Machine-learning estimates, not calculations

According to ML-predicted r2SCAN, vacancy-mediated P diffusion on the Mo sublattice in bcc molybdenum has a migration barrier of 1.49 eV.

At the estimated HSE06 level, a nearest-neighbor Fe_Al–Li_Al pair in wurtzite aluminum nitride shows a pair binding energy (positive means attraction) for Fe_Al^{×} + Li_Al^{•} → (Fe_Al-Li_Al)^{•} of 0.42 eV.

At the surrogate HSE06 level, a nearest-neighbor Fe_Hf–Sc_Hf pair in monoclinic hafnium oxide (P2_1/c) (remark: shallow levels aren't counted) shows a (-/0) defect level above the top of the valence band of 0.98 eV.

According to estimated HSE06, Cu on Zr's site next to interstitial Cu in HfZrO4 (Pc) (an ordered alloy) (remark: shallow levels aren't counted) has a (4-/2-) defect level above the top of the valence band of 5.32 eV.

At the ML-r2SCAN level, diffusion of interstitial B in rhombohedral yttrium oxyfluoride (singly positive) shows a migration barrier of 0.93 eV.

At the estimated r2SCAN level, diffusion of interstitial Ca in zinc-blende boron nitride (doubly positive) shows a migration barrier of 1.96 eV.

According to ML-estimated HSE06, Li on La's site next to interstitial H in hexagonal La2O3 (P-3m1) (remark: shallow levels aren't counted) has a (3-/-) defect level below the bottom of the conduction band of 1.47 eV.

According to ML-HSE06, Si on O's site next to Zr on Ti's site in rutile TiO2 (P42/mnm) (remark: shallow levels aren't counted) has a (-/0) defect level above the top of the valence band of 2.75 eV.

At the ML-HSE06 level, Fe on Ga's site next to a vacancy of As in zinc-blende GaAs (F-43m) shows a pair binding energy (positive means attraction) for Fe_Ga′ + V_As^{×} → (Fe_Ga-V_As)′ of 0.88 eV.

According to ML-HSE06, a nearest-neighbor Se_O–Zn_Ga pair in IGZO (P2/m) (compositionally ordered alloy) has a pair binding energy (positive means attraction) for Se_O^{•••} + Zn_Ga^{×} → (Se_O-Zn_Ga)^{•••} of 2.42 eV.

According to surrogate HSE06, a nearest-neighbor In_Y–Li_i pair in bixbyite yttrium oxide has a pair binding energy (positive means attraction) for E_F = E_v + E_g/2 of 0.24 eV.

According to ML-predicted HSE06, a nearest-neighbor V_Si–Li_i pair in 4H-silicon carbide (P6_3mc) has a pair binding energy (positive means attraction) for V_Si′′′′ + Li_i^{•} → (V_Si-Li_i)′′′ of 4.67 eV.

At the ML-estimated HSE06 level, a nearest-neighbor Cl_O–Re_Zr pair in baddeleyite (zirconia) shows a pair binding energy (positive means attraction) for Cl_O^{•} + Re_Zr^{•••} → (Cl_O-Re_Zr)^{••••} of -0.34 eV.

At the estimated r2SCAN level, Ta migration by the interstitial mechanism in WS2 (P63/mmc) (bulk 2H, charge 0) shows a migration barrier of 1.4 eV.

According to ML-estimated HSE06, diffusion of interstitial Ta in tetragonal tin monoxide (doubly positive) has a migration barrier of 1.24 eV.

According to ML-HSE06, As on O's site next to Ga on In's site in bixbyite In2O3 (Ia-3) has a pair binding energy (positive means attraction) for E_F = E_v + E_g/2 of 1.25 eV.

According to estimated r2SCAN, W migration by the interstitial mechanism in LaAlO3 (R-3c) (rhombohedral, charge +6) has a migration barrier of 3.41 eV.

According to ML-predicted HSE06, Pt migration by the interstitial mechanism in CdTe (F-43m) (zinc-blende, charge +1) has a migration barrier of 0.49 eV.

According to ML-estimated HSE06, a nearest-neighbor V_Sc–V_Sc pair in bixbyite scandium oxide has a pair binding energy (positive means attraction) for n-type limit, E_F = E_c of -1.78 eV.

According to ML-HSE06, a nearest-neighbor Hf_Ga–S_N pair in wurtzite gallium nitride has a pair binding energy (positive means attraction) for Hf_Ga^{•} + S_N^{•} → (Hf_Ga-S_N)^{••} of -0.75 eV.

At the ML-predicted HSE06 level, a nearest-neighbor As_In–As_In pair in cubic indium phosphide (F-43m) (remark: shallow levels aren't counted) shows a (0/+) defect level above the top of the valence band of 0.91 eV.

At the ML-predicted HSE06 level, a nearest-neighbor Mg_Al–C_i pair in α-alumina (R-3c) shows a pair binding energy (positive means attraction) for Mg_Al′ + C_i^{••••} → (Mg_Al-C_i)^{•••} of 2.31 eV.

According to ML-predicted HSE06, a nearest-neighbor C_Si–Li_Si pair in beta-silicon nitride (remark: shallow levels aren't counted) has a (5-/3-) defect level above the top of the valence band of 5.36 eV.

At the surrogate r2SCAN level, diffusion of interstitial Ca in zinc-blende boron arsenide (doubly positive) shows a migration barrier of 2.04 eV.

According to estimated HSE06, a nearest-neighbor N_O–Cr_i pair in tetragonal germanium dioxide has a pair binding energy (positive means attraction) for N_O^{×} + Cr_i^{••} → (N_O-Cr_i)^{••} of 1.4 eV.

At the ML-estimated HSE06 level, a nearest-neighbor In_Zn–O_S pair in zinc-blende ZnS (remark: shallow levels aren't counted) shows a (-/0) defect level above the top of the valence band of 3.16 eV.

According to ML-predicted HSE06, a nearest-neighbor B_Si–Be_Si pair in α-quartz silica has a pair binding energy (positive means attraction) for n-type limit, E_F = E_c of -2.03 eV.

According to ML-predicted HSE06, a nearest-neighbor S_O–Sc_Zn pair in zincite (zinc oxide) has a pair binding energy (positive means attraction) for S_O^{×} + Sc_Zn^{•} → (S_O-Sc_Zn)^{•} of -0.22 eV.

According to ML-estimated HSE06, a nearest-neighbor Br_Ge–Fe_i pair in diamond-cubic germanium has a pair binding energy (positive means attraction) for neutral pair from neutral constituents of 0.74 eV.

At the ML-HSE06 level, interstitial Li next to interstitial Ni in wurtzite BeO (P63mc) (remark: shallow levels aren't counted) shows a (0/+) defect level above the top of the valence band of 7.31 eV.

According to ML-HSE06, a nearest-neighbor Nb_Si–Si_i pair in silicon-I has a pair binding energy (positive means attraction) for Nb_Si^{×} + Si_i^{×} → (Nb_Si-Si_i)^{×} of 1.42 eV.

According to ML-HSE06, a nearest-neighbor Ge_C–V_C pair in cubic diamond (carbon) (remark: shallow levels aren't counted) has a (0/+) defect level below the bottom of the conduction band of 5 eV.